crystal & symmetry & functional & ε″ (interband, 2 eV) \\
\hline
Hf6AlPt & P4/mmm & ML-r2SCAN & 24.8 \\
Pd$_{8}$ScSn$_{3}$ & No. 160 & ML-r2SCAN & 19.6 \\
Ga$_{2}$Ni$_{5}$Sn & No. 139 & ML-r2SCAN & 14.1 \\
AgAu$_{2}$TiZn & No. 119 & ML-r2SCAN & 18.5 \\
AlGeSb & No. 139 & ML-r2SCAN+rVV10 & 12.4 \\
Ga$_{4}$Mg$_{2}$Ni$_{5}$ & No. 69 & ML-r2SCAN & 13.0 \\
InNiPtSc & No. 2 & ML-r2SCAN & 16.5 \\
Ag$_{6}$Ca$_{2}$Sc$_{5}$ & No. 139 & ML-r2SCAN & 9.3 \\